Nb₂AlC(0001)/Bi₂O₂Te(103) contact by ML-r2SCAN+rVV10 with HSE06 band edges (remark: this method failed a lab check) → electron barrier -0.4 eV